Estimated by a model fitted to DFT

surrogate DFT-HSE06 gives the complex formed by a vanadium interstitial and a substitutional Pt impurity in diamond cubic Si (remark: shallow levels aren't counted) a (2+/+) CTL above the VBM of 0.04 eV.
surrogate HSE06 predicts that the first-neighbour pair formed by one Ca atom in place of a host In atom and an interstitial Li atom in cubic In2O3 has a complex binding energy for total charge 0 of 0.56 eV.
ML-estimated HSE06 gives the V_O-Mn_i complex in wurtzite ZnO [P63mc] a binding energy in the neutral charge state of 0.62 eV.
surrogate HSE06 predicts that the first-neighbour pair formed by Be occupying one Sr site and a single Hf atom replacing Sr in tetragonal SrTiO3 [I4/mcm] (remark: shallow levels aren't counted) has a ε(+3/+2) measured down from the conduction band edge of 3.03 eV.
estimated HSE06 predicts that the Cu_i defect directly beside the Ba-on-Ti substitution in anatase TiO2 [I41/amd] has a binding energy of the complex formed via Ba_Ti(0) + Cu_i(+2) → Ba_Ti–Cu_i(+2) of 0.08 eV.
estimated HSE gives iron substituting for silicon complexed with a vanadium interstitial defect in α-quartz SiO₂ (remark: shallow levels aren't counted) a (0/+1) level relative to the valence band maximum of 4.48 eV.
estimated HSE06 gives Br on As's site next to interstitial Li in zinc-blende GaAs [F-43m] a fixed-charge binding energy for Br_As(0) + Li_i(+1) → Br_As–Li_i(+1) of 0.19 eV.
surrogate HSE06 gives the La_Mg-V_Mg pair carrying total charge -1 in rock-salt MgO a migration barrier of 2.9 eV.
estimated HSE06 gives the nearest-neighbour pair of substitutional Mn on the Al site and Li at a site normally held by Al in alpha-Al2O3 a complex binding energy with E_F at mid-gap of -0.26 eV.
ML-estimated HSE06 gives a complex of the O monovacancy and the H interstitial at nearest-neighbour separation in orthorhombic Si2N2O a complex binding energy for total charge -1 of 0.91 eV.
estimated HSE06 predicts that a complex of Mn on the Al site and P replacing a N atom in wurtzite AlN [P63mc] (remark: shallow levels aren't counted) has a thermodynamic charge transition level (+2/+1) from the valence band of 1.01 eV.
estimated HSE06 gives the Fe_Ga-Ga_N pair in wurtzite GaN an energy gain upon Fe_Ga(-1) + Ga_N(-1) → Fe_Ga–Ga_N(-2) of 0.89 eV.
surrogate HSE06 predicts that a nearest-neighbor pair of carbon replacing an oxygen atom and a bromine atom occupying an oxygen site in Hf0.5Zr0.5O2 in hafnia's polar orthorhombic form, with Hf and Zr in alternate (001) planes has a binding energy (positive if they attract) (Br_O(+1) + C_O(0) → Br_O–C_O(+1)) of 0.75 eV.
ML-r2SCAN predicts that P_int^+1 in InGaZnO4 (ordered crystalline) has a migration barrier of 1.15 eV.
estimated HSE06 predicts that the nearest-neighbour configuration of Zr at a site normally held by Zn and Y substituting for Zn in zinc-blende ZnS [F-43m] has a binding energy (positive if they attract) (Fermi level at the valence band's top) of -0.66 eV.
ML-estimated HSE06 predicts that Ge on C's site next to Ni on C's site in 4H-SiC [P63mc] has a binding energy at E_F = the valence band's top of 0.13 eV.
ML-HSE06 gives the Si_Ca-Ni_i pair in CaF2 [Fm-3m] (remark: shallow levels aren't counted) a +3/+2 level relative to the VBM of 3.88 eV.
estimated HSE06 gives the Ge_Ga-Fe_i pair in zinc-blende GaP a binding energy of the neutral pair of 0.03 eV.
ML-estimated HSE06 gives the 1NN complex of a single Cl atom replacing O with Nb occupying one La site in hexagonal La2O3 [P-3m1] (remark: shallow levels aren't counted) a ε(-1/-2) − E_V of 5.05 eV.
ML-HSE06 gives a C_Hf substitution next to a Fe atom occupying a Hf site in monoclinic HfO2 an association energy for C_Hf(+3) + Fe_Hf(+1) → C_Hf–Fe_Hf(+4) of -0.05 eV.
ML-HSE06 predicts that migration of interstitial C in InP [F-43m] (zinc-blende, charge +4) has a migration barrier of 1.85 eV.
surrogate HSE06 gives an interstitial Na atom immediately neighbouring P substituting for Si in zinc-blende SiGe [F-43m] (an ordered alloy) (remark: shallow levels aren't counted) a position of the +2/0 level above the VBM of 0.82 eV.
ML-estimated HSE06 predicts that K on Ga's site next to Li on Ga's site in zinc-blende GaSb has a binding energy of the complex formed via K_Ga(0) + Li_Ga(-2) + h⁺ → K_Ga–Li_Ga(-1) of 0.56 eV.
ML-predicted r2SCAN gives Ag migration by the vacancy mechanism in NiSi2 [Fm-3m] (fluorite-type, on Si's site, paired with a vacancy of Si) a migration energy of 1.82 eV.